{"compound": "Si0.87Al0.13O1.07N0.576 glass", "method": "ML-HSE", "remark": "a learned potential made the glass", "estimated gap with tail states [eV]": 4.76}
{"compound": "amorphous Se32Ga14S42Te12", "method": "ML-HSE", "remark": "a learned potential made the glass", "estimated gap without tail states [eV]": 1.68}
{"compound": "Ge33Si10Te15Se42 glass", "method": "ML-HSE", "remark": "a learned potential made the glass", "estimated gap without tail states [eV]": 1.84}
{"compound": "amorphous As13Ge8Se53Te26", "method": "ML-HSE", "remark": "a learned potential made the glass", "estimated gap without tail states [eV]": 1.81}
{"compound": "Ge20Sb34Se46 glass", "method": "ML-r²SCAN+D3", "remark": "a learned potential made the glass", "estimated gap without tail states [eV]": 1.24}
{"compound": "amorphous Mg60Si30La6Ta4 oxide", "method": "ML-HSE", "remark": "a learned potential made the glass", "estimated gap with tail states [eV]": 5.28}
{"compound": "As39Se13S48 glass", "method": "ML-HSE", "remark": "a learned potential made the glass", "estimated gap without tail states [eV]": 2.54}
{"compound": "Si0.96Y0.04O1.644N0.224 glass", "method": "ML-r²SCAN", "remark": "a learned potential made the glass", "estimated gap with tail states [eV]": 4.02}
{"compound": "(SiO2)0.854(TiO2)0.104(Ta2O5)0.042 glass", "method": "ML-r²SCAN", "remark": "a learned potential made the glass", "estimated gap with tail states [eV]": 3.95}
{"compound": "Si0.4Y0.24Sc0.24Mg0.12O1.34N0.2 glass", "method": "ML-r²SCAN", "remark": "a learned potential made the glass", "estimated gap with tail states [eV]": 3.64}
{"compound": "amorphous As76Ta24 oxynitride with 29% N", "method": "ML-HSE", "remark": "a learned potential made the glass", "estimated gap with tail states [eV]": 3.08}
{"compound": "Si0.73Sc0.14La0.13O1.2N0.444 glass", "method": "ML-r²SCAN", "remark": "a learned potential made the glass", "estimated gap with tail states [eV]": 3.34}
{"compound": "(SiO2)0.913(Al2O3)0.087 glass", "method": "ML-HSE", "remark": "a learned potential made the glass", "estimated gap with tail states [eV]": 6.16}
{"compound": "Si0.72Al0.28O1.353N0.338 glass", "method": "ML-HSE", "remark": "a learned potential made the glass", "estimated gap with tail states [eV]": 4.93}
{"compound": "amorphous As51Ge14Te25Se10", "method": "ML-r²SCAN+D3", "remark": "a learned potential made the glass", "estimated gap without tail states [eV]": 1.19}
{"compound": "Ge39Sb19Te42 glass", "method": "ML-r²SCAN+D3", "remark": "a learned potential made the glass", "estimated gap without tail states [eV]": 0.94}
{"compound": "Ga0.82La0.18O1.128N0.248 glass", "method": "ML-HSE", "remark": "a learned potential made the glass", "estimated gap with tail states [eV]": 3.64}
{"compound": "Ge13Si11As7Se69 glass", "method": "ML-r²SCAN+D3", "remark": "a learned potential made the glass", "estimated gap without tail states [eV]": 1.89}
{"compound": "amorphous Y40Si31Al29 oxide", "method": "ML-r²SCAN", "remark": "a learned potential made the glass", "estimated gap with tail states [eV]": 4.52}
{"compound": "amorphous Si10S90", "method": "ML-HSE", "remark": "a learned potential made the glass", "estimated gap without tail states [eV]": 3.41}
{"compound": "Si0.62Y0.38O1.316N0.329 glass", "method": "ML-HSE", "remark": "a learned potential made the glass", "estimated gap with tail states [eV]": 4.73}
{"compound": "Si0.53Al0.26Ti0.12Ta0.09O1.748N0.112 glass", "method": "ML-r²SCAN", "remark": "a learned potential made the glass", "estimated gap with tail states [eV]": 2.72}
{"compound": "Si0.75Al0.13Sr0.07Sc0.05O1.679N0.107 glass", "method": "ML-HSE", "remark": "a learned potential made the glass", "estimated gap with tail states [eV]": 5.09}
{"compound": "Ge14Sb5Se81 glass", "method": "ML-r²SCAN+D3", "remark": "a learned potential made the glass", "estimated gap without tail states [eV]": 1.61}
{"compound": "amorphous Si80La20 oxynitride with 9% N", "method": "ML-r²SCAN", "remark": "a learned potential made the glass", "estimated gap with tail states [eV]": 3.81}
{"compound": "amorphous As23Te42Se35", "method": "ML-HSE", "remark": "a learned potential made the glass", "estimated gap without tail states [eV]": 1.55}
{"compound": "Si0.91Mg0.09O1.228N0.454 glass", "method": "ML-HSE", "remark": "a learned potential made the glass", "estimated gap with tail states [eV]": 4.70}
{"compound": "(La2O3)0.25(SiO2)0.412(MgO)0.338 glass", "method": "ML-r²SCAN", "remark": "a learned potential made the glass", "estimated gap with tail states [eV]": 4.34}
{"compound": "As15Sb25Se36S24 glass", "method": "ML-r²SCAN+D3", "remark": "a learned potential made the glass", "estimated gap without tail states [eV]": 1.57}
{"compound": "Te0.76Ta0.24O1.817N0.202 glass", "method": "ML-r²SCAN", "remark": "a learned potential made the glass", "estimated gap with tail states [eV]": 2.33}
{"compound": "amorphous As45Si10S45", "method": "ML-HSE", "remark": "a learned potential made the glass", "estimated gap without tail states [eV]": 2.46}
{"compound": "Si0.89Mg0.11O1.305N0.39 glass", "method": "ML-r²SCAN", "remark": "a learned potential made the glass", "estimated gap with tail states [eV]": 3.80}